crystal  space group  system  method  remark  result
amorphous Sb85Zr15 oxide  -  -  ML-r²SCAN with HSE06's shift  a learned potential made the glass; this method failed a lab check  predicted Tauc gap 3.27 eV
β-Al1.25In0.25Ga0.5O3/β-(Al0.125Ga0.875)2O3 interface on β-AlGaO3(001)  -  -  an ML model of a dielectric-dependent hybrid + SOC  this method failed a lab check  hole barrier from the first layer into the second -0.16 eV
Ba10As2Se7  P21/c, #14  -  ML-r²SCAN  -  formation energy -2.10 eV/atom
PdZr2S6  R-3m, #166  -  ML-r²SCAN+rVV10  -  shear modulus 20.0 GPa
P3221 SiO2(10-10) on P-4m2 AlGaAs2(112) [zincblende (110)]  -  -  ML-r²SCAN+rVV10 with HSE06 band edges  -  valence offset (film less substrate) -3.65 eV
amorphous La19Si11.7Hf5.8O63.5  -  -  ML-r²SCAN with HSE06's shift  a learned potential made the glass; this method failed a lab check  predicted Tauc gap 5.86 eV
Be (0001) on top of β-YF3-structured YF3 (001)  -  -  ML-r²SCAN+rVV10 with HSE06 band edges  -  electron barrier 4.17 eV
amorphous In26.5Al4.1W3.3P2.9O63.2  -  -  ML-r²SCAN  a learned potential made the glass  static dielectric constant 14.7
amorphous Ni77N14B9 at 2.205 g/cm³  -  -  ML-r²SCAN+rVV10  a learned potential made the glass  Young's modulus 143 GPa
Cs4(CO)I3 (010) surface  Cm, #8  -  ML-r²SCAN  -  surface energy 0.14 J/m2
GaAsP (75% P)/SiGe (12.5% Ge) interface on Ge(110)  -  -  ML-HSE06 + SOC  this method failed a lab check  electron barrier from the first layer into the second -0.51 eV
Cu (001) on top of valentinite-structured Sb2O3 (100)  -  -  ML-r²SCAN+rVV10  this method failed a lab check  work of separation 0.53 J/m²
LiI·2H2O  P-1  at 300 K  ML-r²SCAN+rVV10  -  isotopically pure lattice thermal conductivity 1.40 W/(m K)
amorphous Ga51Si49 oxynitride with 50% N  -  -  ML-r²SCAN+rVV10  a learned potential made the glass  density 3.93 g/cm³
monoclinic NbAs2 (20-1) deposited on hexagonal Ta2GaC (0001)  -  -  ML-r²SCAN+rVV10  this method failed a lab check  work of separation 3.85 J/m²
ZnAu2SnS4  I-4, #82  -  ML-r²SCAN+rVV10  without LO-TO splitting  highest zone-center phonon 348 cm-1
Ge3IrS8  C2/m  -  ML-r²SCAN+rVV10  -  bulk modulus 44.7 GPa
Hf3Co4Zn (01-18) surface  R-3m, #166  -  an ML model of the study of adsorption in HSE06+D4 (starting from r²SCAN's structures)  -  adsorption energy of H by HSE06+D4 -1.14 eV
Pd20Sn13 (10-2) surface  C2, #5  -  ML-r²SCAN  -  work function 4.58 eV
ScPt in contact with AlP (001)  -  -  ML-r²SCAN with HSE06 band edges  this method failed a lab check  electron barrier 0.40 eV
P4/nmm BiOI(001) on P-3m1 CaMg2N2(0001)  -  -  ML-r²SCAN+rVV10 with HSE06 band edges  -  valence offset (film less substrate) -2.29 eV
amorphous Si38Al33Ta29 oxide  -  -  ML-r²SCAN  a learned potential made the glass  formation energy -2.97 eV/atom
amorphous Si–Ta–O–N (29.3 at.% Si, 5.6 at.% Ta, 50.1 at.% O and 15 at.% N)  -  -  an ML model of a learned potential  -  density 3.34 g/cm³
Sn2As2Se5 in bilayer form  -  -  ML-r²SCAN+rVV10  this method failed a lab check  work of separation 0.335 J/m²
MgHgTe2  P-4m2  -  ML-r²SCAN+rVV10  -  hole mass 0.65 m_e
ZnBi2Se2S2 (101) surface  C2, #5  from the bulk band edges  ML-HSE  -  ionization potential 5.74 eV
amorphous Si22.7Ti10.7O66.7  -  -  ML-r²SCAN  a learned potential made the glass  static dielectric constant 6.37
Ca3Tl2N4  P212121, #19  -  ML-HSE  -  predicted band gap 1.17 eV
CoBe4Si (11-20) surface  P-6m2, #187  -  ML-r²SCAN  -  work function 4.58 eV
GaAs0.875Sb0.125/Al0.9375Ga0.0625As0.9375P0.0625 on AlAs0.6875P0.3125(001)  -  -  ML-HSE06 + SOC  this method failed a lab check  hole barrier from the first layer into the second 0.83 eV
TiAl (101) on top of scheelite-structured CaMoO4 (112)  -  -  ML-r²SCAN+rVV10 with HSE06 band edges  -  electron barrier 0.51 eV
PdCuGa2  P4/mmm, #123  -  ML-r²SCAN  -  bulk modulus 137 GPa